A fitted model's guesses for known or invented materials (not calculations):

Compound, Symmetry, Functional, States at Fermi level [per eV per atom]
Hf₃AsTe₃, #11, ML-r2SCAN+rVV10, 0.35
BiAg₃Be₆Mn₃, #1, ML-r2SCAN, 0.31